Surrogate-model predictions

compound & functional & remark & work of separation [J/m²] \\
\hline
α-V$_{3}$S(110)/cubic Nb$_{3}$Sn(111) & ML-r2SCAN+rVV10 & - & 3.6 \\
trigonal Ag$_{2}$F(10-10)/hexagonal InGaO$_{3}$(11-20) & ML-r2SCAN+rVV10 & this method failed a lab check: work of separation & 1.3 \\
cubic TaC(100)/orthorhombic BaPd(111) & ML-r2SCAN+rVV10 & - & 1.4 \\
P63/mmc Re(10-11) on P-3m1 Sb2Te(0001) & ML-r2SCAN+rVV10 & - & 2.2 \\
Ti$_{5}$Si$_{3}$(10−10)–Ce(001) interface & ML-r2SCAN+rVV10 & this method has passed no lab check, and failed one on pairs that react & 2.7 \\
rhombohedral NaInSe$_{2}$(11-20)/cubic RbBr(100) & ML-r2SCAN+rVV10 & - & 0.3 \\
tetragonal TaTe$_{4}$(100)/fluorite-type PrH$_{2}$(111) & ML-r2SCAN+rVV10 & - & 1.2 \\
orthorhombic Pd$_{2}$B(010)/TaN(11-20) [P-6m2] & ML-r2SCAN+rVV10 & - & 2.9 \\